# Estimates from a network trained on simulations for real and hypothetical materials (not simulated directly)

We ran ML-r2SCAN on PtRhAs (Pnma) and found that its imaginary dielectric function ε$_2$ (interband only) at 1 eV is 32.4. When a bromine interstitial in Rb$_2$PtBr$_6$ (rubidium hexabromoplatinate) (Fm-3m) (in the growth that favours it most) is calculated with ML-r2SCAN+rVV10 with HSE06 band edges (remark: further charges may be stable), the defect formation energy of the +1 charge state for E$_F$ at the valence band edge is 1.29 eV. When CsLiCdBr$_4$ (P2$_1$/m) is calculated with ML-r2SCAN+rVV10 shifted to the HSE06 gap, the absorption coefficient at 589 nm from direct transitions is 0.0 per μm. When Ca$_7$Zn$_3$B$_2$F$_{32}$ (I4$_1$/acd) is calculated with ML-r2SCAN shifted to the HSE06 gap+SOC, the refractive index perpendicular to the c axis at 589 nm is 1.60. When ScZnFe5O10 (P21/c) is calculated with ML-r2SCAN shifted to the HSE06 gap, the estimated absorption onset energy minus bandgap is 0.287 eV. We ran ML-r2SCAN+rVV10 on SnPb$_7$O$_8$ (Pca2$_1$) (at 300 K) and found that its phonon thermal conductivity κ$_{ph}$ in grains of size 100 nm is 1.50 W/(m·K). We ran ML-r2SCAN+SOC on CsKSe (Pnma) and found that its valence-band spin splitting is 0.00 meV. When CsAgCeBr6 (P-31c) is calculated with ML-r2SCAN+rVV10, the effective hole mass parallel to the ab plane is 12.3 mₑ.